Parameter used for Nd3SnAuS7 — ML-estimated band gap: 1.77 eV
Subject: CuFeIn₂O₅ ML-estimated fundamental gap
Hi, the value is 1.58 electron volts.